Machine-learning estimates, not calculations

estimated r2SCAN+rVV10 gives cubic CoSi$_{2}$ (111)/tetragonal MnF$_{2}$ (100) (remark: this method failed a lab check: work of separation) an ideal work of separation (W$_{sep}$) of 0.76 J m⁻².
estimated r2SCAN+rVV10 predicts that scheelite-type CaWO$_{4}$ (001)/B1 LuN (100) has an ideal work of separation (W$_{sep}$) of 0.8 J m⁻².
estimated r2SCAN+rVV10 gives hexagonal La (0001)/orthorhombic Nb$_{2}$B$_{3}$ (111) an ideal work of separation (W$_{sep}$) of 3.05 J m⁻².
estimated r2SCAN+rVV10 predicts that rhombohedral KDyS$_{2}$ (10$\bar{1}$4)/rhombohedral RbYS$_{2}$ (10$\bar{1}$4) has an ideal work of separation (W$_{sep}$) of 1.07 J m⁻².